Within ML-DD-RSH-CAM, a vacant oxygen site in GdIn3O6 (R3) (remark: further charges may be stable) is found to have a (+1/0) defect level above the top of the valence band of 3.67 eV. Ir on Zn's site in Ba2ZnGe2O7 (P-421m) was studied in ML-hybrid DFT (HSE06) (remark: further charges may be stable), where its (+1/0) defect level above the top of the valence band equals 3.10 eV. Within ML-r²SCAN+rVV10 with HSE06 band edges, lanthanum replacing mercury in CuHg2AlSe4 (I-4) (remark: further charges may be stable) is found to have a (+1/0) defect level above the top of the valence band of 0.84 eV. Fluorine replacing tellurium in Ba2OTe (P4/nmm) was studied in ML-r²SCAN+rVV10 with HSE06 band edges (remark: further charges may be stable), where its (+1/0) defect level above the top of the valence band equals 2.45 eV. Bi on Pb's site in PbS (Fm-3m) was studied in ML-hybrid DFT (HSE06) (remark: further charges may be stable), where its (+1/0) defect level above the top of the valence band equals 0.80 eV. Within ML-hybrid DFT (HSE06), a vacant oxygen site in BaTiO3 (R3c) (remark: further charges may be stable) is found to have a (+1/0) defect level above the top of the valence band of 3.81 eV. Within ML-hybrid DFT (HSE06), arsenic on the lanthanum site in GaLa3As4 (Pmn2_1) (remark: further charges may be stable) is found to have a (+1/0) defect level above the top of the valence band of 0.25 eV. Within ML-hybrid DFT (HSE06), Sb on Al's site in Al2AsSb (P-4m2) (remark: further charges may be stable) is found to have a (+1/0) defect level above the top of the valence band of 0.90 eV. Niobium replacing titanium in Ca2Ti3O8 (C2/m) was studied in ML-r²SCAN with HSE06 band edges (remark: further charges may be stable), where its (+1/0) defect level above the top of the valence band equals 3.74 eV. A vacant oxygen site in ScTiRuO6 (P-31c) was studied in ML-hybrid DFT (HSE06) (remark: further charges may be stable), where its (+1/0) defect level above the top of the valence band equals 1.94 eV. Aluminum replacing magnesium in Mg2Si2As3P (C2) was studied in ML-r²SCAN with HSE06 band edges (remark: further charges may be stable), where its (+1/0) defect level above the top of the valence band equals 1.80 eV. Within ML-r²SCAN with HSE06 band edges, Ta on Li's site in KLi4TaO5 (P-1) (remark: further charges may be stable) is found to have a (+1/0) defect level above the top of the valence band of 4.53 eV. A vacant polonium site in Bi2PoSe2 (R3m) was studied in ML-DD-RSH-CAM (remark: further charges may be stable), where its (+1/0) defect level above the top of the valence band equals 0.54 eV. Within ML-hybrid DFT (HSE06), chlorine replacing oxygen in CaIn2O4 (Fd-3m) (remark: further charges may be stable) is found to have a (+1/0) defect level above the top of the valence band of 3.56 eV. Chlorine replacing oxygen in Mg2ZnO3 (P-3m1) was studied in ML-r²SCAN with HSE06 band edges (remark: further charges may be stable), where its (+1/0) defect level above the top of the valence band equals 4.99 eV. Te on Sb's site in Li3Zn2SbO6 (C2/m) was studied in ML-r²SCAN with HSE06 band edges (remark: further charges may be stable), where its (+1/0) defect level above the top of the valence band equals 3.79 eV. Cl on O's site in Sr2GeO3 (Pbcn) was studied in ML-hybrid DFT (HSE06) (remark: further charges may be stable), where its (+1/0) defect level above the top of the valence band equals 2.50 eV. Within ML-r²SCAN with HSE06 band edges, fluorine replacing oxygen in Ba3W2O9 (R-3c) (remark: further charges may be stable) is found to have a (+1/0) defect level above the top of the valence band of 3.86 eV. Within ML-hybrid DFT (HSE06), Mg on Sr's site in Sr3MgPtO6 (R-3c) (remark: further charges may be stable) is found to have a (+1/0) defect level above the top of the valence band of 0.38 eV. Within ML-r²SCAN+rVV10 with HSE06 band edges, sulfur replacing phosphorus in Sr20Sb3As2P5O5 (I4mm) (remark: further charges may be stable) is found to have a (+1/0) defect level above the top of the valence band of 1.64 eV. A lanthanum self-interstitial in La3Cu3P4 (I-43d) was studied in ML-r²SCAN+rVV10 with HSE06 band edges (remark: further charges may be stable), where its (+1/0) defect level above the top of the valence band equals 0.81 eV. Within ML-r²SCAN+rVV10 with HSE06 band edges, a hydrogen interstitial defect in HgS (F-43m) (remark: further charges may be stable) is found to have a (+1/0) defect level above the top of the valence band of 0.37 eV. Within ML-r²SCAN with HSE06 band edges, nickel replacing vanadium in Ba3V2O8 (R-3m) (remark: further charges may be stable) is found to have a (+1/0) defect level above the top of the valence band of 1.84 eV. Within ML-hybrid DFT (HSE06), Cl on S's site in CuScS2 (P3m1) (remark: further charges may be stable) is found to have a (+1/0) defect level above the top of the valence band of 1.86 eV.